Calculated results with some random noise added

With approximate DFT-HSE06, we obtain for P on Si's site next to a vacancy of Hf in HfSiO4 (space group I41/amd) (remark: the host may rearrange around P_Si–v_Hf(+2); P_Si–v_Hf can rearrange into a lower defect; the host may rearrange around v_Hf(+1)) a binding energy Eb (energy cost of separating the pair) for P_Si• + V_Hf• -> (P_Si-V_Hf)•• of 0.51 eV. Calculations on the (Mg_Zn–N_O) defect complex in zinc oxide ZnO with approximate DFT-HSE06 yield a binding energy Eb (energy cost of separating the pair) for neutral defects of 0.24 eV.